All values below are estimates from a machine-learned model of what the named method would give, not calculations or measurements. Some random noise has been added.

For the work of adhesion (energy per area to part the interface into relaxed surfaces, leaving the impurity where the energy is lower) for the Ca(001)/β-gallia-type Ga2O3(100) junction incorporating Mg at 0.83 monolayer coverage (remark: this method failed a lab check: a work of adhesion's change between two substrates), the estimated r2SCAN+rVV10 value is about 1.7 J/m2.
Estimated r2SCAN+rVV10 relaxed adhesion energy (work per area to split the interface, minimized over which surface keeps the impurity) for an overlayer of Na(110) on TaN(001) (rock salt structure) with B at a coverage of 1.00 ML at the buried interface (remark: this method has passed no lab check, and failed one on pairs that react): about 2.0 J/m2.
Checked the estimated r2SCAN separation energy per unit area (after relaxation, impurity kept on the side that minimizes the energy) for a layer of Os(0001) on a substrate of rutile-type TiO2(100) with H at a dose of 1.0e15 cm^-2 sandwiched between them (remark: not checked against measurements) and got 0.3 J/m².
The estimated r2SCAN value of the work of separation (relaxed, with the impurity staying on whichever surface gives the lower energy) for Au(111) on Nb-ended aluminium diboride-type NbB2(0001) with 14.0 atoms of S per square nanometre between them (remark: not checked against measurements) is 0.49 J/m².
Here the interfacial work of separation (both surfaces relaxed, impurity retained by the one that binds it more strongly) for ZnWO4(010) (wolframite structure) coated with Sn(100), with 6.6 atoms/nm² of P at the boundary (remark: not checked against measurements) is given by estimated r2SCAN as about 0.02 J/m².
Q: What is the estimated r2SCAN+rVV10 film-substrate work of separation (including relaxation, with the impurity remaining on the surface where it is more stable) for the Ni(001)/Mg-ended cubic perovskite-type KMgF3(001) stack with P at an areal density of 11.5 nm^-2 between the layers (remark: this method failed a lab check: a work of adhesion's change between two substrates)? A: about 0.36 J/m².
The entry for the Mo(110)/Fe2P-type Pd2Si(10-11) junction incorporating Si at an areal density of 7.0 nm^-2 (remark: this method has passed no lab check, and failed one on pairs that react) records the estimated r2SCAN+rVV10 work of separation (relaxed separated slabs minus the joined interface, per unit area, with the impurity on its preferred side) as 2.7 J/m2.
